R3m InSe(0001) deposited on I41/amd TiO2(101) was studied in ML-r²SCAN+rVV10, where its interface dipole equals -0.16 eV. S on the F site in triclinic barium hexafluoroantimonate (BaSb2F12) in P-1 (in the growth limit that most favours this defect) was studied in ML-r²SCAN+rVV10 with HSE06 band edges (remark: further charges may be stable), where its formation energy with Fermi level at valence band top (charge +2) equals -4.20 eV. hexagonal Zn6MgSb4 in P-6m2 was studied in ML-r²SCAN, where its states at the Fermi level equals 0.170 per eV per atom. Within ML-r²SCAN, Mn4As6S3 in R3m is found to have an elastic constant (C11) of 92 GPa.